Estimates from a network trained on simulations for possibly hypothetical materials (not simulated directly).

compound & symmetry & theory & effective mass (holes) [m0] \\
\hline
C13H12ClN3O3 & Cc & ML-r2SCAN+rVV10 & 10.3 \\
monoclinic MgNiAs$_2$O$_7$ & No. 14 & ML-r2SCAN+U & 12.5 \\